ML estimates for materials that may not exist.

- AgMnRh2 (space group Fm-3m): ML-r2SCAN heat of formation -0.07 eV atom⁻¹
- InMgBaF7 (space group I4/mcm): ML-r²SCAN+U heat of formation -3.55 eV atom⁻¹